# A fitted model's guesses (not simulated directly)

Task: estimate the ML-r²SCAN result for Mg18In2Ag3Ge [P4/nmm, No. 129].
Answer: average linear thermal expansion coefficient at 300 K 19 10⁻⁶/K

Q: What does ML-r²SCAN give for Ta4F5 [P4_2/nmc, No. 137]?
A: The average linear thermal expansion coefficient at 300 K is 9 10⁻⁶/K.

Task: estimate the ML-r²SCAN, quasi-harmonic to first order result for Cu7GaSi2 [I4/mmm, No. 139].
Answer: average linear CTE at 300 K (r2SCAN) 16 10⁻⁶/K

Task: estimate the ML-r²SCAN, quasi-harmonic to first order result for Fe13Co3 [P4/mmm].
Answer: average linear CTE at 300 K (r2SCAN) 10 10⁻⁶/K